Surrogate-model predictions

Compound, Functional, Remark, Result
Sn(100) (I41/amd) on PbTe(100) (Fm-3m), ML-r2SCAN+rVV10, this method failed a lab check: work of separation, work per unit area to separate the interface into two free surfaces 0.56 J/m^2
ZnSnF6(01-12) (R-3) on Cu3VS4(110) (P-43m), ML-r2SCAN+rVV10, -, work per unit area to separate the interface into two free surfaces 0.47 J/m^2
Fm-3m HfC(100) on Pnma LaInO3(001), ML-r2SCAN+rVV10, this method failed a lab check: work of separation, work per unit area to separate the interface into two free surfaces 2.13 J/m^2
FeAl3Si2(110) (Pbcn) on C(0001) (P63/mmc), ML-r2SCAN+rVV10, -, work per unit area to separate the interface into two free surfaces 0.29 J/m^2
F-43m GaSb(111)B on Pmna PdP2O6(210), ML-r2SCAN+rVV10, -, work per unit area to separate the interface into two free surfaces 1.08 J/m^2
Ti2GaC(0001) (P63/mmc) on YSi2(11-20) (P6/mmm), ML-r2SCAN+rVV10, -, work per unit area to separate the interface into two free surfaces 3.25 J/m^2
Y2Si2O7(010) (C2/m) on KAuO2(001) (Pmmm), ML-r2SCAN+rVV10, -, work per unit area to separate the interface into two free surfaces 0.97 J/m^2
P63/mmc Os(10-10) on P42/mnm TaO2(101), ML-r2SCAN+rVV10, -, work per unit area to separate the interface into two free surfaces 3.56 J/m^2
Fe3Al(100) (Fm-3m) on Co(111) (Fm-3m), ML-r2SCAN+rVV10, -, work per unit area to separate the interface into two free surfaces 4.72 J/m^2
Fd-3m YRh2(100) on I4/mmm TiGa3(001), ML-r2SCAN+rVV10, -, work per unit area to separate the interface into two free surfaces 3.98 J/m^2
Cu3Au(111) on V-ended VB2(0001) (aluminium diboride structure), ML-r2SCAN+rVV10, "this method has passed no lab check, and failed one on pairs that react", reversible work per unit area to separate the interface into two free surfaces 4.08 J/m^2
Pnma BiCuS2(001) on Pnma GeS(100), ML-r2SCAN+rVV10, -, work per unit area to separate the interface into two free surfaces 0.37 J/m^2
AuSn4(110) (Ccce) on ZnWO4(111) (P2/c), ML-r2SCAN+rVV10, this method failed a lab check: work of separation, work per unit area to separate the interface into two free surfaces 0.43 J/m^2
LaCu2(0001) (P6/mmm) on NbB2(10-11) (P6/mmm), ML-r2SCAN+rVV10, -, work per unit area to separate the interface into two free surfaces 2.83 J/m^2
Cu(100) (Fm-3m) on Ag3PSe4(110) (Pmn21), ML-r2SCAN+rVV10, this method failed a lab check: work of separation, work per unit area to separate the interface into two free surfaces 1.58 J/m^2
CoAl(100) (Pm-3m) on RuS2(100) (Pa-3), ML-r2SCAN+rVV10, this method failed a lab check: work of separation, work per unit area to separate the interface into two free surfaces 3.4 J/m^2